# A fitted model's guesses for real and hypothetical materials

Zr$_{2}$RhGe$_{2}$ (space group P4/mbm)
functional: ML-r2SCAN meta-GGA
plasma frequency: 2.67 eV

NiRu$_{6}$Co (space group C2/m)
functional: ML-r2SCAN meta-GGA
plasma frequency: 3.92 eV